compound  space group  system  theory  remark  result
I$_4$RbTl$_3$  I4/mmm  -  ML-r²SCAN+rVV10  -  hole effective mass m$_h$* 0.46 m_e
1L BiOCl in contact with Re (0001)  -  -  ML-r²SCAN+rVV10 with HSE06 band edges  this method failed a lab check  n-SBH -0.35 eV
1L PbI$_2$ in contact with RuO$_2$ (110)  -  -  ML-r²SCAN+rVV10 with HSE06 band edges  this method failed a lab check  n-SBH 1.17 eV
Al$_7$Te$_{10}$  R32  -  ML-DFT-HSE06  -  predicted electronic band gap 2.27 eV
SnIrAl  Cmcm  -  ML-DFT-PBEsol  -  predicted electronic band gap 0.00 eV
Ca$_{0.5}$Pb$_{0.5}$Zr$_{0.25}$Hf$_{0.75}$O$_3$/CaZrO$_3$ interface, strained to PbSnO$_3$ (001)  -  -  an ML model of a dielectric-dependent hybrid+SOC  this method failed a lab check  conduction-band offset (second layer minus the first layer) 0.25 eV
CdPd$_2$S$_2$Se  Cmc2$_1$  (100) slab  ML-DFT-r2SCAN  -  valence band maximum below the vacuum level 5.48 eV
BrEu$_2$H$_3$  P$\bar{3}$m1  -  ML-DFT-r2SCAN  -  ΔE$_f$ -1.10 eV/atom
AlGa$_2$Sc$_2$  P4/mbm  (111) slab  ML-DFT-PBEsol  -  electron work function 4.09 eV
CoCrFeIr  R3m  -  ML-DFT-HSE06  -  predicted electronic band gap 0.00 eV
Cs$_4$O$_5$Te  I4  (110) slab  ML-DFT-r2SCAN  -  surface energy γ 0.25 J/m2
Pnma LaScO$_3$ (100) grown on P2$_1$/c Ba$_2$TiO$_4$ (10$\bar{1}$)  -  -  ML-r²SCAN+rVV10 with HSE06 band edges  -  valence-band offset (film minus the substrate) 0.28 eV